Rough figures, taken from calculations and perturbed at random

| Crystal | Space group | System | Functional | Remark | Transition level above valence band (-3/-5) [eV] |
|---|---|---|---|---|---|
| HfO2 | Pca21 | C on O's site next to Ta on Hf's site | approximate HSE06 | some electrons of C_O–Ta_Hf(-5) may be the host's own; C_O–Ta_Hf(-5) may not be converged | 5.85 |